Estimated by a model fitted to DFT

[ML-predicted HSE06] rutile SnO2 (space group P42/mnm), C on Sn's site next to Ta on Sn's site: binding energy (Fermi level in the middle of the gap, energy cost of separating the pair) = 0.51 eV
[ML-predicted HSE06] polar orthorhombic HfO2 (space group Pca2_1), F at the O position adjacent to Cu at the Hf position: binding energy (Fermi level at the host's own trapped hole's level, energy cost of separating the pair) = 0.35 eV
[ML-estimated HSE06] α-Al2O3 (space group R-3c), F at an interstitial site adjacent to N at the O position: binding energy ((N_O–F_i)^••• formed from N_O^••• + F_i^×, energy cost of separating the pair) = 2.4 eV
[estimated HSE06] w-AlN, Y at the Al position adjacent to Sn at the Al position: binding energy (Fermi level at the conduction band minimum, energy cost of separating the pair) = 0.29 eV